Surrogate-model predictions

crystal & functional & remark & work of separation [J m⁻²] \\
\hline
Al (100) [Fm3̄m] on MgBr₂ (0001) [P3̄m1] & ML-predicted r2SCAN+rVV10 & this method failed a lab check: work of separation & 0.23 \\
Tl (0001) coating on WB (110) & ML-predicted r2SCAN+rVV10 & this method has passed no lab check, and failed one on pairs that react & 1.46 \\
Ti (0001) [P6₃/mmc] on CoSn₂ (110) [I4/mcm] & ML-predicted r2SCAN+rVV10 & - & 3.35 \\
Ni₂Ge (100) [Pnma] on Nb₃S₄ (101̄0) [P6₃/m] & ML-predicted r2SCAN+rVV10 & - & 1.85 \\